Estimates from a network trained on simulations for possibly hypothetical materials (not calculations).

* RaYCuGaO5 (P1): ML-r2SCAN+U estimated band gap in the presence of spin-orbit coupling 1.4 eV
* YMg₅Au₂ (Immm, No. 71): ML-r²SCAN estimated band gap in the presence of spin-orbit coupling 0.0 eV
* WCoBa₆ (P4/mmm, No. 123): ML-r²SCAN estimated band gap in the presence of spin-orbit coupling 0.0 eV
* Zn₂Be₃Te₅ (C2, No. 5): ML-HSE06 estimated band gap in the presence of spin-orbit coupling 2.4 eV
* Sr₂GaAsSe₅ (Cmc2₁, No. 36): ML-r2SCAN+rVV10 estimated band gap in the presence of spin-orbit coupling 1.3 eV
* Sn₃ZrO₈ (P-1, No. 2): ML-GW (G0W0 from r2SCAN) estimated band gap in the presence of spin-orbit coupling 4.3 eV
* KLiAg₂Cl₄ (I222, No. 23): ML-r2SCAN+rVV10 estimated band gap in the presence of spin-orbit coupling 1.9 eV
* Co2NbMoB4 (Amm2): ML-r²SCAN estimated band gap in the presence of spin-orbit coupling 0.0 eV
* Pr₂Ni₂O₅ (Pnma, No. 62): ML-HSE06 (remark: 4f levels left out) estimated band gap in the presence of spin-orbit coupling 3.3 eV
* Gd₂OF₄ (C2/c, No. 15): ML-HSE06 estimated band gap in the presence of spin-orbit coupling 7.6 eV
* C₇H₄AgNSe₂W₂ (P2₁/c, No. 14): ML-HSE06 estimated band gap in the presence of spin-orbit coupling 1.5 eV
* BaIn₂Sn (P2₁/m, No. 11): ML-r²SCAN estimated band gap in the presence of spin-orbit coupling 0.0 eV
* Na₃AuCl₂ (I4/mmm, No. 139): ML-r2SCAN+rVV10 estimated band gap in the presence of spin-orbit coupling 2.5 eV
* V4CuPdAu10 (P4/m): ML-r²SCAN estimated band gap in the presence of spin-orbit coupling 0.0 eV
* Ba4Bi2O (I4mm): ML-HSE06 estimated band gap in the presence of spin-orbit coupling 0.5 eV
* TlAsO₂ (Cc, No. 9): ML-HSE06 estimated band gap in the presence of spin-orbit coupling 3.1 eV
* Ho₃ScSe₆ (Ia-3, No. 206): ML-HSE06 (remark: 4f levels left out) estimated band gap in the presence of spin-orbit coupling 2.1 eV
* Rb₄Au₂O (I4/mmm, No. 139): ML-HSE06 estimated band gap in the presence of spin-orbit coupling 1.1 eV
* YScIrPt6 (I4/m): ML-r²SCAN estimated band gap in the presence of spin-orbit coupling 0.0 eV
* ZrO(C2O4) (C2): ML-GW (G0W0 from r2SCAN) estimated band gap in the presence of spin-orbit coupling 5.9 eV
* AgAu4ZnAl2 (R-3m): ML-r²SCAN estimated band gap in the presence of spin-orbit coupling 0.0 eV
* Rb₃TaNb₂Cl₁₂O₃ (P1, No. 1): ML-HSE06 estimated band gap in the presence of spin-orbit coupling 3.5 eV
* strontium metaantimonate (P-31m, No. 162): ML-r²SCAN estimated band gap in the presence of spin-orbit coupling 3.8 eV
* K₃RbSn₂F₁₂ (R3m, No. 160): ML-HSE06 estimated band gap in the presence of spin-orbit coupling 7.5 eV
* Zr2HgAt3PbBr5 (P21/m): ML-HSE06 estimated band gap in the presence of spin-orbit coupling 1.3 eV
* La6As3TeS2 (R3m): ML-r²SCAN estimated band gap in the presence of spin-orbit coupling 0.0 eV
* MgInPS (R3m, No. 160): ML-HSE06 estimated band gap in the presence of spin-orbit coupling 2.1 eV
* Na₂BaSn₂Si₄O₁₄ (Ima2, No. 46): ML-HSE06 estimated band gap in the presence of spin-orbit coupling 5.5 eV
* Y₃RuBr₃ (P2₁/m, No. 11): ML-r2SCAN+rVV10 estimated band gap in the presence of spin-orbit coupling 0.0 eV
* La₂Rh₂Sn (P4/mbm, No. 127): ML-r²SCAN estimated band gap in the presence of spin-orbit coupling 0.0 eV
* LaCsGa (P63/mmc): ML-r²SCAN estimated band gap in the presence of spin-orbit coupling 0.0 eV
* Sb₂MnSe₄ (Fd-3m, No. 227): ML-r2SCAN+rVV10 estimated band gap in the presence of spin-orbit coupling 0.9 eV